Formula; Space group; Theory; Mean electron mass [electron masses]
Si2O3Te; P21, #4; ML-r2SCAN+rVV10; 0.68
ScSbF8; I41; ML-r²SCAN; 1.04
BaHfTa2O8; P-3, #147; ML-r²SCAN; 1.85
CaHg2CdF8; I-4m2, #119; ML-r²SCAN; 0.47
Ag7VF12; R-3, #148; ML-r²SCAN; 11.3
RbPt2S3; R-3m, #166; ML-r²SCAN; 0.51
Mg4HgS5; Cmc21, #36; ML-r2SCAN+rVV10; 0.31
CsSrTaS4; P21/m, #11; ML-r2SCAN+rVV10; 1.38
AsP14S2; Cm; ML-r²SCAN; 1.02
Cs3Na2Bi5Se5S5; R3m, #160; ML-r2SCAN+rVV10; 0.28
Tl2UO2F4; C2/m, #12; ML-r2SCAN+rVV10; 35
CdMn3Cl8; R-3m; ML-r2SCAN+U+rVV10; 0.67